## BaCaNI (space group R3m, No. 160)
ML-r²SCAN+rVV10 results
electron band mass: 0.61 m₀

## InBrF2 (space group C2221, No. 20)
ML-DFT (r2SCAN) results
electron band mass: 0.38 m₀